Values estimated by a neural network for real and hypothetical materials (not calculations):

With ML-r2SCAN+rVV10 with HSE06 band edges, we obtain for P63/mmc Hf(10-10) on Pbcm CaNb2O4(010) (remark: this method failed a lab check) an electron barrier of 2.00 eV. Calculations on Gd₃Si₅ on a ZnO(10-10) substrate with ML-r2SCAN with HSE06 band edges (remark: this method failed a lab check; 4f levels left out) yield an electron barrier of -0.33 eV. With ML-hybrid DFT (HSE06), we obtain for the (110) face of tetragonal F₅Na₂PbRb (P4/mbm) (from the bulk band edges) an ionization potential of 6.51 eV. Calculations on the (010) face of monoclinic MgSe₂Zn (Cm) (from the bulk band edges) with ML-hybrid DFT (HSE06) yield an ionization potential of 6.58 eV. Calculations on orthorhombic HoPbZr₂ (Cmcm) with ML-DFT (r2SCAN) yield a plasma frequency of 2.34 eV. Calculations on the (001) face of tetragonal NbPdTi (P4/nmm) with ML-DFT (r2SCAN) yield a surface energy of 1.89 J/m². With ML-r2SCAN+U, we obtain for Ba2CoMo2F13 (P2/m) a mean electron mass of 39 electron masses. Calculations on glassy Si₀.₇₃As₀.₂₇ with ML-r2SCAN+rVV10 (remark: a learned potential made the glass) yield a density of 3.66 g/cm³. With ML-DFT (PBEsol), we obtain for the (121) surface of Ba4Ni (I4/m) a work function of 2.42 eV. Calculations on cubic Cu₄HfTe₄ (P-43m) with ML-DFT (r2SCAN) yield a static permittivity of 9.9. With ML-r2SCAN with HSE06 band edges, we obtain for Ta2Ni on Cd2SeTe(110) (remark: this method failed a lab check) an electron barrier of -0.29 eV. Calculations on CsNaHgSe2 (Cmme) with ML-r2SCAN+rVV10 yield a shear modulus of 8.1 GPa. Calculations on Ta on an AlN(10-10) substrate with ML-DFT (r2SCAN) yield an interface energy of 2.11 J/m². Calculations on an As vacancy defect in hexagonal AsCaNa (P-62m) (in the growth that favours it most) with ML-r2SCAN+rVV10 with HSE06 band edges (remark: further charges may be stable) yield a formation energy with Fermi level in mid gap of 0.57 eV. Calculations on the (210) face of tetragonal Ge₄Hf₅Ta (P4/m) with ML-RPBE yield an adsorption energy of N by RPBE of -2.37 eV. Calculations on the (010) face of monoclinic Ba₂GeTe₄ (P2₁/m) (from the bulk band edges) with ML-hybrid DFT (HSE06) yield an ionization potential of 5.36 eV.